A fitted model's guesses for materials that may not exist (not first-principles results)

## TiSi2(010) (Cmcm)/Li2S(111) stack
ML-r2SCAN+rVV10 results
remark: this method failed a lab check
work of separation: 0.7 J/m²

## TaRh3 on GaAs(001)
ML-r2SCAN with HSE06 band edges results
remark: this method failed a lab check
electron barrier: 0.6 eV

## Fe4GeMn3Pd6Sb in Imm2, #44, (110) surface plane
ML-RPBE results
adsorption energy of H by RPBE: -0.3 eV

## a-Sb-Si-Ga (31 at.% Si and 21 at.% Ga, balance Sb)
ML-r2SCAN+D3 results
remark: a learned potential made the glass
formation energy: -0.1 eV/atom

## amorphous Si96Mo4 oxynitride with 16% N
ML-r2SCAN+rVV10 results
remark: a learned potential made the glass
density: 2.5 g/cm³

## Zn0.8125Mg0.1875Se/GaAs heterojunction grown on InP(110)
ML-HSE06+SOC results
remark: this method failed a lab check
electron barrier from the first layer into the second: -0.4 eV

## Sc2ZnN in P63/mmc
ML-r²SCAN results
resistivity at 300 K: 62 μΩ cm

## monolayer BiOCl on Ti3C2Cl2
ML-r2SCAN+rVV10 results
unrelaxed work of separation: 0.2 J/m²